SrSnGe2PbI10 (C2/c) by ML-r²SCAN+rVV10 => hole mass 0.79 m_e
RhPd2 (I4/mmm), neutral Pd vacancy, Pd-rich by ML-r²SCAN => defect formation energy 1.38 eV
rhombohedral In$_3$O$_3$N(01$\bar{1}$8) surface (R$\bar{3}$m) by ML-r²SCAN => ionization energy 5.46 eV
largely disordered AuTi electrode on a-HfSiO$_4$, with 4.5 interfacial O atoms per nm² by ML-r²SCAN (remark: a learned potential made the glass; this method failed a lab check) => effective work function 4.45 eV
hexagonal GaS (gallium monosulfide) (P6$_3$/mmc), N-for-S substitution, in the growth that favours it most by ML-r²SCAN+rVV10 with HSE06 band edges (remark: further charges may be stable) => formation energy with Fermi level in mid gap 1.54 eV
triclinic Cs$_3$Na$_3$V$_2$Ag$_2$N$_2$O$_6$ (P1) by ML-r²SCAN+rVV10 => energy of formation -1.61 eV/atom
PdSeO$_3$ homobilayer by ML-r²SCAN+rVV10 (remark: this method failed a lab check) => work of separation 0.408 J/m²
cubic FeSi (iron monosilicide) (Pm$\bar{3}$m), Fe and Si on each other's sites, charge: 0 by ML-r²SCAN => energy to exchange two nearby atoms 3.98 eV
amorphous Co–Fe–B (50 at.% Co, 30 at.% Fe and 20 at.% B) by ML-r²SCAN (remark: a learned potential made the glass; the modulus is about 15% above a fully relaxed glass's) => Young's modulus 179 GPa
orthorhombic NaFe$_3$O$_6$ (Cmmm) by ML-GGA-PBEsol => phonon-limited resistivity at 300 K 72 μΩ cm
PtIn (P63/mmc), Pt and In on each other's sites, charge: 0 by ML-r²SCAN => energy to exchange two nearby atoms 2.77 eV
monoclinic Mg$_3$NiO$_4$ (Cm), Mg vacancy hopping, ion charge: 2, path: the easiest by ML-HSE06 on a learned potential's paths => migration barrier 1.00 eV
amorphous Ca$_{0.43}$Al$_{0.29}$Si$_{0.28}$O$_{1.425}$ by ML-r²SCAN with HSE06's shift (remark: a learned potential made the glass; this method failed a lab check) => estimated Tauc gap 5.92 eV
CaSr2Au4 (I4/mmm) by ML-r²SCAN => bulk modulus 50.9 GPa
orthorhombic La$_2$YMgO$_5$Cl (Pcca), neutral O monovacancy, O-rich by ML-r²SCAN => defect formation energy 6.58 eV
cubic Zr (zirconium) (Im$\bar{3}$m), dilute Cu solute by ML-r²SCAN => heat of solution from its element 0.41 eV
SbZr electrode on a-Al$_2$O$_3$ by ML-r²SCAN (remark: a learned potential made the glass) => unrelaxed work of separation 0.89 J/m²
monoclinic LaPd$_2$Sn (P2/m) by ML-r²SCAN => bulk modulus 89 GPa
rhombohedral Fr$_9$Cs$_3$Sb$_4$Cl$_6$F$_{18}$ (R3) by ML-r²SCAN => electronic permittivity by r2SCAN 2.52
orthorhombic Na$_2$Li$_4$Mg$_3$Sn$_3$Te$_{12}$ (Pbcm) by ML-r²SCAN => bulk modulus 24.0 GPa
amorphous Hf62Y32Ti6 oxide by ML-r²SCAN+rVV10 (remark: a learned potential made the glass) => density 7.87 g/cm³
monoclinic NaMg$_2$InSe$_4$ (Cm), neutral Na monovacancy, Na-rich by ML-r²SCAN+rVV10 => defect formation energy 2.90 eV
rhombohedral SrRh$_3$Si$_7$ (R$\bar{3}$c) by ML-r²SCAN => phonon-limited resistivity at 300 K 59 μΩ cm
SrSnO$_3$–NaTaO$_3$ heterointerface, coherently strained to (001)-oriented AgSbO$_3$ by an ML model of a dielectric-dependent hybrid + spin-orbit coupling (remark: this method failed a lab check) => hole barrier from the first layer into the second -0.32 eV